ML estimates for real and hypothetical materials (not simulated directly):

Ba5Te4Se [Immm] by ML-HSE06 => electronic permittivity 5.11
Li2Ga3TaO8 [P4332] by ML-r2SCAN => electronic permittivity by r2SCAN 3.75
AlSi4As [Pmn21] by ML-HSE06 => electronic permittivity 10.3
CuFeGaO4 [Imma] by ML-HSE06 => electronic permittivity 4.73
Cr(OH)Cl2 [Fddd] by ML-HSE06, on the structure from r2SCAN => electronic permittivity in HSE06 3.37
CsPbP3O9 [R3] by ML-HSE06 => electronic permittivity 2.60
Ba3HfSe5 [Pnma] by ML-r2SCAN => electronic permittivity by r2SCAN 5.88
CsRb3Ag2As2 [Pm] by ML-r2SCAN => electronic permittivity by r2SCAN 6.14
RbNaTlGaCl6 [F-43m] by ML-r2SCAN => electronic permittivity by r2SCAN 3.05
CaAgBiS3 [P21/m] by ML-r2SCAN => electronic permittivity 7.98
Cu2ZnSiSe2S2 [C2] by ML-r2SCAN => electronic permittivity by r2SCAN 7.46
B7Te10 [R32] by ML-HSE06 => electronic permittivity 7.65